Surrogate-model predictions

With ML-predicted HSE06, we obtain for S substituting for O next to Ti on the In sublattice in crystalline InGaZnO4, with Ga and Zn ordered in rows a binding energy (positive if they attract) (S_O(+2) + Ti_In(+1) → S_O–Ti_In(+3)) of -0.53 eV.
With estimated HSE06, we obtain for interstitial Li next to interstitial vanadium (V, which isn't a vacancy) in 4H-SiC [P63mc] a binding energy of the complex (Li$_{i}^{•}$ + vanadium$_{i}^{•••}$ -> (Li$_{i}$–vanadium$_{i}$)$^{••••}$, energy released on pairing) of -0.92 eV.
With ML-predicted HSE06, we obtain for Li at a Ga site next to S on the As site in zinc-blende GaAs a binding energy of the complex formed via Li_Ga(-2) + S_As(+1) → Li_Ga–S_As(-1) of 1.18 eV.
With estimated HSE06, we obtain for Si on B's site next to Zn on B's site in zinc-blende BN a binding energy (positive if they attract) (Fermi level at the valence band's top) of 0.03 eV.